Output of a DFT surrogate for known or invented materials:

TaSnNiK5O5F6 (space group P4/nmm, No. 129) / ML-PBEsol+U (remark: without LO-TO splitting) / ω_max(Γ) 797 1/cm
Sc2Hg2OF6 (space group Fd-3m, No. 227) / ML-r²SCAN+U (remark: without LO-TO splitting) / ω_max(Γ) 612 1/cm
Dy3SmSeS3F4 (space group P1, No. 1) / ML-r2SCAN meta-GGA (remark: without LO-TO splitting) / ω_max(Γ) 407 1/cm
La3AgIn2Te8 (lanthanum silver indium telluride) (space group I41md, No. 109) / ML-r²SCAN+rVV10 (remark: without LO-TO splitting) / ω_max(Γ) 184 1/cm
KTaO3 (space group P4mm) / ML-r2SCAN meta-GGA (remark: without LO-TO splitting) / ω_max(Γ) 726 1/cm
YLiGeO4 (space group P21/c, No. 14) / ML-HSE06 hybrid DFT (remark: without LO-TO splitting) / ω_max(Γ) 842 1/cm
Na2LiScGa2Te2O4 (space group Pna21) / ML-r2SCAN meta-GGA (remark: without LO-TO splitting) / ω_max(Γ) 755 1/cm
GaY4C2S (space group P-6m2, No. 187) / ML-r2SCAN meta-GGA (remark: without LO-TO splitting) / ω_max(Γ) 463 1/cm
Sc6UO12 (scandium uranium oxide) (space group R-3, No. 148) / ML-HSE06 hybrid DFT (remark: without LO-TO splitting) / ω_max(Γ) 788 1/cm
ordered Cs0.5Rb0.5Br7 (space group P-1, No. 2) / ML-r²SCAN+rVV10 (remark: without LO-TO splitting) / ω_max(Γ) 225 1/cm
CaTiO3 (calcium titanium oxide) (space group Pnma, No. 62) / ML-r2SCAN meta-GGA (remark: without LO-TO splitting) / ω_max(Γ) 819 1/cm
Ir3S8 (space group R-3) / ML-r2SCAN meta-GGA (remark: without LO-TO splitting) / ω_max(Γ) 461 1/cm
intermetallic PtGa4 (space group Ccce, No. 68) / ML-r2SCAN meta-GGA (remark: without LO-TO splitting) / ω_max(Γ) 221 1/cm
Cu3PS4KrF5 (space group R3, No. 146) / ML-r2SCAN meta-GGA (remark: without LO-TO splitting) / ω_max(Γ) 818 1/cm
Sc2O4 (space group C2/m, No. 12) / ML-r2SCAN meta-GGA (remark: without LO-TO splitting) / ω_max(Γ) 926 1/cm
Sc7BeBr12 (scandium beryllium bromide) (space group R3, No. 146) / ML-r2SCAN meta-GGA (remark: without LO-TO splitting) / ω_max(Γ) 462 1/cm
MgZn2Be2Te5 (magnesium zinc beryllium telluride) (space group Pna21, No. 33) / ML-r2SCAN meta-GGA (remark: without LO-TO splitting) / ω_max(Γ) 470 1/cm
Zr3N4 (space group I-43d) / ML-r²SCAN+rVV10 (remark: without LO-TO splitting) / ω_max(Γ) 681 1/cm
K16H8SCl8O7 (space group P21/m) / ML-r2SCAN meta-GGA (remark: without LO-TO splitting) / ω_max(Γ) 3412 1/cm
BaMg2Sb2 (barium magnesium antimonide) (space group P-3m1, No. 164) / ML-r²SCAN+rVV10 (remark: without LO-TO splitting) / ω_max(Γ) 240 1/cm
Co8Hg3Au21 (space group P42/mnm) / ML-r2SCAN meta-GGA (remark: without LO-TO splitting) / ω_max(Γ) 224 1/cm
CrAl2Se4 (chromium aluminum selenide) (space group P4122, No. 91) / ML-r2SCAN meta-GGA (remark: without LO-TO splitting) / ω_max(Γ) 374 1/cm
BaCoTaO5 (barium cobalt tantalum oxide) (space group C2/c, No. 15) / ML-r²SCAN+U (remark: without LO-TO splitting) / ω_max(Γ) 865 1/cm
Zn4Cu8GePb3S16 (space group Pmn21, No. 31) / ML-r2SCAN meta-GGA (remark: without LO-TO splitting) / ω_max(Γ) 367 1/cm
Mg2Mo3O8 (space group P63mc) / ML-r²SCAN+U (remark: without LO-TO splitting) / ω_max(Γ) 812 1/cm
GdN5 (space group P21/m) / ML-r2SCAN meta-GGA (remark: without LO-TO splitting) / ω_max(Γ) 2325 1/cm
Mo2Ir6PdPt3 (space group Pn-3) / ML-r2SCAN meta-GGA (remark: without LO-TO splitting) / ω_max(Γ) 225 1/cm
In2Ba3O5Cl2 (space group R-3, No. 148) / ML-r2SCAN meta-GGA (remark: without LO-TO splitting) / ω_max(Γ) 654 1/cm
Fe2Sb2Te3O3 (space group Cmc21, No. 36) / ML-r²SCAN+rVV10 (remark: without LO-TO splitting) / ω_max(Γ) 558 1/cm
NaY2O5B (space group Pbam, No. 55) / ML-HSE06 hybrid DFT (remark: without LO-TO splitting) / ω_max(Γ) 1377 1/cm
RbCeCdSe3 (space group Cmcm) / ML-r²SCAN+rVV10 (remark: without LO-TO splitting) / ω_max(Γ) 198 1/cm
Cs2ZrAsPdAu (space group Pmc21, No. 26) / ML-r2SCAN meta-GGA (remark: without LO-TO splitting) / ω_max(Γ) 251 1/cm